- Ca2Ti6O13 [C2/m], Ca migration by the interstitial mechanism, charge: 2, path: the easiest: ML-HSE06 on a learned potential's paths activation barrier for hopping 1.69 eV
- Zr₅BOs₃ [P6₃/mcm], (0001) surface plane: ML-r²SCAN E_vac − E_F 3.35 eV
- MnAlGaO₄ [C2/c]: ML-r2SCAN+U bulk modulus K 184 GPa
- ZnO(0001̄) with a Mo₂C overlayer: ML-r2SCAN with HSE06 band edges (remark: this method failed a lab check) n-type Schottky barrier height 0.18 eV
- Ga12BiAs11 [P3m1]: ML-r2SCAN+rVV10 (remark: without LO-TO splitting) top zone-centre optical mode 270 cm⁻¹
- C₁₄H₈I₂N₄ [P2₁/c], N_C + C_N antisite pair, charge: 0: ML-r²SCAN E_f (close antisite pair) 0.64 eV
- InCl₃ bilayer: ML-r2SCAN+rVV10 (remark: this method failed a lab check) work of separation W_sep 0.170 J m⁻²
- Ba₂Cu₂FeF₁₂ [P1̄]: ML-PBEsol+U static k value 12.6